Q: What does ML-r²SCAN with HSE06 band edges give for Be_i in BeS in F-43m (remark: further charges may be stable)?
A: The (+1/0) defect level above the top of the valence band is 3.29 eV.

Task: estimate the ML-hybrid DFT (HSE06) result for Sb_Ge in MgGeO3 in C2/c (remark: further charges may be stable).
Answer: (+1/0) defect level above the top of the valence band 3.18 eV

Q: What does ML-hybrid DFT (HSE06) give for Cd on Mg's site in MgCd4Se5 in I-4 (remark: further charges may be stable)?
A: The (+1/0) defect level above the top of the valence band is 0.01 eV.

Q: What does ML-DD-RSH-CAM give for F_S in ZrS3 in P2_1/m (remark: further charges may be stable)?
A: The (+1/0) defect level above the top of the valence band is 2.16 eV.

Task: estimate the ML-hybrid DFT (HSE06) result for Fe_Zn in MgZn3S4 in P-43m (remark: further charges may be stable).
Answer: (+1/0) defect level above the top of the valence band 0.80 eV

Task: estimate the ML-r²SCAN with HSE06 band edges result for P on Si's site in MgSiP2 in I-42d (remark: further charges may be stable).
Answer: (+1/0) defect level above the top of the valence band 1.85 eV

Task: estimate the ML-r²SCAN with HSE06 band edges result for N vacancy in C14H15N3 in P-1 (remark: further charges may be stable).
Answer: (+1/0) defect level above the top of the valence band 0.38 eV

Q: What does ML-r²SCAN with HSE06 band edges give for Sc on Ca's site in CaScTaO5 in C2/c (remark: further charges may be stable)?
A: The (+1/0) defect level above the top of the valence band is 4.85 eV.